| Crystal | Symmetry | System | Method | Surface energy γ [J m-2] |
|---|---|---|---|---|
| SrGa2Al | Pnma | (101) surface | ML-r²SCAN | 0.78 |